Surrogate-model predictions

TaMoN(001)/LaSF(001) junction by estimated r2SCAN+rVV10 (remark: this method failed a lab check: work of separation) -> work of separation 0.81 J/m²
La(111) bonded to Re-ended ReB₂(0001) by estimated r2SCAN+rVV10 (remark: this method has passed no lab check, and failed one on pairs that react) -> work of separation 3.13 J/m²
Pnma Ni3B(001) on P-3m1 MgBr2(0001) by estimated r2SCAN+rVV10 (remark: this method failed a lab check: work of separation) -> work of separation 0.37 J/m²
Zr(101̄0)/Ta₂N(101̄0) junction by estimated r2SCAN+rVV10 -> work of separation 4.62 J/m²
Cu₃Au(111)/Ge₂ON₂(010) junction by estimated r2SCAN+rVV10 (remark: this method failed a lab check: work of separation) -> work of separation 1.71 J/m²
As₂Te₃(001)/SnO(001) junction by estimated r2SCAN+rVV10 -> work of separation 0.32 J/m²
BiNbO₄(010)/ZnCr₂O₄(111) junction by estimated r2SCAN+rVV10 -> work of separation 1.25 J/m²
RuO₂(101)/Mg₃Sb₂(0001) junction by estimated r2SCAN+rVV10 (remark: this method failed a lab check: work of separation) -> work of separation 1.71 J/m²
ScNi₂(110)/Cu(100) junction by estimated r2SCAN+rVV10 -> work of separation 3.8 J/m²
NiSb(0001)/LiZnN(100) junction by estimated r2SCAN+rVV10 (remark: this method failed a lab check: work of separation) -> work of separation 1.93 J/m²
LaPd₃(100)/V₃B₂(201) junction by estimated r2SCAN+rVV10 -> work of separation 3.88 J/m²
Ni₂Ge(001)/ZrB₁₂(110) junction by estimated r2SCAN+rVV10 -> work of separation 4.33 J/m²
R-3m Y2C(10-14) on R-3c PrAlO3(10-14) by estimated r2SCAN+rVV10 (remark: this method failed a lab check: work of separation) -> work of separation 1.5 J/m²
Nb₃S₄(101̄0)/V(100) junction by estimated r2SCAN+rVV10 -> work of separation 2.79 J/m²
AcH₂(111)/Pt₂Si(112) junction by estimated r2SCAN+rVV10 -> work of separation 2.45 J/m²
SnF₄(001)/YSF(0001) junction by estimated r2SCAN+rVV10 -> work of separation 0.36 J/m²
SiTe₂(0001)/CaZnF₄(112) junction by estimated r2SCAN+rVV10 (remark: this method failed a lab check: work of separation) -> work of separation 0.27 J/m²
TaB(010)/Co₂MnGa(110) junction by estimated r2SCAN+rVV10 -> work of separation 4.97 J/m²
Cu₂SnTe₃(010)/MgRh₂O₄(110) junction by estimated r2SCAN+rVV10 (remark: this method failed a lab check: work of separation) -> work of separation 1.64 J/m²
MnIr(110)/LuS(100) junction by estimated r2SCAN+rVV10 -> work of separation 2.9 J/m²
Zr(0001)/TaTe₄(110) junction by estimated r2SCAN+rVV10 -> work of separation 2.4 J/m²
MoSi₂(101)/Pd₇Se₄(110) junction by estimated r2SCAN+rVV10 -> work of separation 2.84 J/m²
P6222 NbSi2(10-11) on Fm-3m YB12(100) by estimated r2SCAN+rVV10 -> work of separation 3.33 J/m²
Ca₂Ta₂O₇(110)/NbRuSb(110) junction by estimated r2SCAN+rVV10 -> work of separation 1.21 J/m²
LaMg₂(110)/Au(110) junction by estimated r2SCAN+rVV10 -> work of separation 3.25 J/m²
Mg(0001)/TlBiS₂(011̄2) junction by estimated r2SCAN+rVV10 (remark: this method failed a lab check: work of separation) -> work of separation 0.98 J/m²
P4/mbm Hf3Si2(110) on P63mc Ru7B3(0001) by estimated r2SCAN+rVV10 -> work of separation 5.43 J/m²
P4/mbm YB4(001) on P63/mmc VP(10-10) by estimated r2SCAN+rVV10 -> work of separation 2.4 J/m²
YPd₃(100)/Ti₂GaN(0001) junction by estimated r2SCAN+rVV10 -> work of separation 4.68 J/m²
R-3m HgIn(11-20) on P63/mmc MnAs(10-10) by estimated r2SCAN+rVV10 -> work of separation 1.16 J/m²
Sn(100) bonded to PdCoO₂(011̄1) by estimated r2SCAN+rVV10 (remark: this method has passed no lab check, and failed one on pairs that react) -> work of separation 1.99 J/m²
Ca₂Nb₂O₇(110)/InAs(110) junction by estimated r2SCAN+rVV10 -> work of separation 0.38 J/m²